Machine-learning estimates, not calculations

Q: What does surrogate r2SCAN+rVV10 give for MoN(11-20) on a SrZnO2(001) substrate (remark: this method failed a lab check: work of separation)?
A: The work of separation is 2.04 J/m².

Q: What does surrogate r2SCAN+rVV10 give for VN(100) on a HfN(100) substrate?
A: The work of separation is 2.04 J/m².

Q: What does surrogate r2SCAN+rVV10 give for HgF2(110) on a NaCl(110) substrate?
A: The work of separation is 0.92 J/m².

Q: What does surrogate r2SCAN+rVV10 give for Pt2Si(101) on a HfO2(010) (Pbca) substrate (remark: this method failed a lab check: work of separation)?
A: The work of separation is 1.26 J/m².